Na2Yb2B2TeO10 (P21/c)
functional: ML-r²SCAN
shear modulus: 53 GPa

rhombohedral V₆In₇ (R3̄m, no. 166)
functional: ML-r²SCAN
plasma frequency: 1.80 eV